Estimates, from a fitted model

Columns: ML-estimated modulus of elasticity [GPa]; ML-estimated volume per atom [Å³]; ML-estimated enthalpy of formation from the elements [eV/atom]
Gd2CaAl2Te7 (I4/mmm, tetragonal): 46.9 31.3 -1.2
Mn2NiNb2: 212 14.21 -0.18
Zr0.14Co0.86C: 311 8.98 -0.04
ErSi1.61Sb0.06: 143 19.04 -0.67
Ti15CoMo4C20: 458 10.18 -0.77
NbGe0.893Si0.047: 253 16.48 -0.50
Cr2NbSbO8: 275 10.77 -2.3
TiMn6Ga0.51Ge5.49: 216 14.09 -0.27
LuHo2NbO7: 204 12.96 -3.6
Zn2.73Al0.18N1.97C0.03: 165 11.65 -0.25
Fe7Pd6: 184 13.45 -0.11
Ga8N: 85 17.84 -0.06
NbCr2SbSe8: 58 22.1 -0.62
Zn7Pt: 116 14.63 -0.26
CoSnSe3: 53 22.6 -0.41
B4MoAu2 (Immm, orthorhombic): 245 10.68 -0.02
K0.7Rb0.3I: 14.1 45.9 -1.7
MgTi1.75Si0.25O5: 216 11.27 -3.2
Au3Si: 72 16.42 -0.03
Zn3.57Ge0.43O0.86: 92 15.19 -0.52
Ba2MgGaP3: 73 26.4 -1.0
BaGd2Al2O7: 227 12.27 -3.6
MnBiSO: 70 18.40 -1.1
CeSi2Pd4 (P42/mnm, tetragonal): 133 16.65 -0.9